Surrogate-model predictions

formula  system  theory  result
baddeleyite-type HfO2  single C atom replacing O paired with substitutional Na on the Hf site at nearest-neighbour distance  ML-estimated HSE06  energy gain upon C_O(+6) + Na_Hf(-3) → C_O–Na_Hf(+3) 4.64 eV
4H-SiC  nearest-neighbour configuration of an extra Cl atom between lattice sites and O on the C sublattice  ML-estimated HSE06  binding energy with the Fermi level at mid-gap 1.69 eV